Machine-learning estimates, not calculations

| Formula | Space group | System | Theory | Result |
|---|---|---|---|---|
| Hf0.5Zr0.5O2 in hafnia's polar orthorhombic form, with Hf and Zr in alternate (001) planes | - | vacancy of Hf next to a vacancy of Hf | estimated HSE06 | association energy for v_Hf(-2) + v_Hf(-1) → v_Hf–v_Hf(-3) 1.27 eV |
| HfSiO4 | I41/amd | substitutional Ti on the Hf site immediately neighbouring C occupying one Hf site | surrogate HSE06 | fixed-charge binding energy for C_Hf(0) + Ti_Hf(0) → C_Hf–Ti_Hf(0) 0.4 eV |
| zinc-blende GaSb | - | single Mg atom replacing Ga adjacent to Mg at a site normally held by Ga | ML-predicted HSE06 | defect-pair binding energy for Mg_Ga(-1) + Mg_Ga(-1) → Mg_Ga–Mg_Ga(-2) -0.24 eV |
| α-quartz SiO2 | P3221 | complex of Nb occupying one Si site and Ag occupying one Si site at nearest-neighbour separation | estimated HSE06 | binding energy (Fermi level at the conduction band's bottom) -1.06 eV |
| zinc-blende GaP | - | S atom occupying a P site beside a Ni_Ga substitution | ML-estimated HSE06 | fixed-charge binding energy for Ni_Ga(-1) + S_P(+1) → Ni_Ga–S_P(0) 0.64 eV |
| wurtzite AlN | P63mc | interstitial Mn and B on the Al sublattice side by side | surrogate HSE06 | neutral complex dissociation energy 1.04 eV |
| silicon | - | P_Si-Cu_i complex | ML-HSE06 | energy gain upon P_Si(+1) + Cu_i(0) → P_Si–Cu_i(+1) 0.05 eV |
| rock-salt MgO | - | F on O's site next to P on Mg's site | ML-HSE06 | energy lowering upon pairing, F_O(+1) + P_Mg(-2) + e⁻ → F_O–P_Mg(-2) 1.92 eV |
| α-Al2O3 | - | Sc-on-Al substitution as a nearest neighbour of the Ta-on-Al substitution | ML-predicted HSE06 | binding energy (positive if they attract) (Sc_Al(0) + Ta_Al(+2) → Sc_Al–Ta_Al(+2)) 0.18 eV |
| β-Si3N4 | - | Li at an interstitial site adjacent to substitutional Sr on the Si site | ML-estimated HSE06 | energy gain upon Sr_Si(-1) + Li_i(+1) → Sr_Si–Li_i(0) 1.38 eV |
| Si2N2O | Cmc21 | F on the N sublattice adjacent to one Zr atom in place of a host Si atom | ML-predicted HSE06 | binding energy (positive if they attract) (Fermi level at the valence band's top) 0.85 eV |
| hexagonal La2O3 | - | extra, interstitial Co atom beside a missing La atom | ML-HSE06 | equilibrium binding energy at mid-gap 2.01 eV |
| ZB GaAs | - | Al on the Ga sublattice next to Si occupying one As site | ML-predicted HSE06 | binding energy (positive if they attract) (between neutral defects) -0.09 eV |
| bulk 2H-MoS2 | - | nearest-neighbour pair of Y substituting for Mo and Ti occupying one Mo site | surrogate HSE06 | binding energy for Ti_Mo(-1) + Y_Mo(-1) → Ti_Mo–Y_Mo(-2) -0.01 eV |
| rhombohedral LaAlO3 | R-3c | Ti substituting for Al and the Mn interstitial on neighbouring sites | surrogate HSE06 | complex binding energy, Ti_Al(+1) + Mn_i(+3) → Ti_Al–Mn_i(+4) -0.27 eV |
| zircon, ZrSiO4 | - | Ga on Si's site next to Y on Zr's site | ML-HSE06 | stabilization energy of the pair in Ga_Si(0) + Y_Zr(-1) → Ga_Si–Y_Zr(-1) 0.1 eV |
| tetragonal rutile SnO2 | - | interstitial Co atom and a single Cu interstitial side by side | ML-estimated HSE06 | binding energy (Fermi level at the conduction band's bottom) 0.2 eV |
| wurtzite BeO | - | Sc replacing a Be atom beside Ga at an O site | ML-predicted HSE06 | binding energy for E_F pinned at the valence band's top -1.24 eV |
| fluorite CaF2 | - | aluminum atom occupying a calcium site paired with a missing fluorine atom | estimated HSE06 | energy released by the reaction Al_Ca(-1) + v_F(-1) → Al_Ca–v_F(-2) 0.22 eV |
| zinc-blende InP | F-43m | Ga occupying one P site directly beside Be substituting for In | estimated HSE06 | binding energy (positive if they attract) (between neutral defects) 1.43 eV |
| wurtzite ZnO | P63mc | nearest-neighbor pair of a Zr atom occupying a Zn site and Zr in place of one Zn atom | surrogate HSE06 | energy lowering upon pairing, Zr_Zn(+2) + Zr_Zn(+2) + e⁻ → Zr_Zn–Zr_Zn(+3) -1.09 eV |
| tetragonal SnO | - | Cu atom at an interstitial site beside Lu at a Sn site | ML-predicted HSE06 | binding energy (positive if they attract) (Lu_Sn(-1) + Cu_i(+1) → Lu_Sn–Cu_i(0)) 0.43 eV |
| HfO2 | Pca21 | vacant Hf site beside Lu substituting for Hf | ML-estimated HSE06 | reaction energy gain for Lu_Hf(-1) + v_Hf(-2) → Lu_Hf–v_Hf(-3) -0.08 eV |
| 4H-SiC | P63mc | Si in place of one C atom beside Sb substituting for C | ML-estimated HSE06 | binding energy evaluated at the conduction band's bottom -0.12 eV |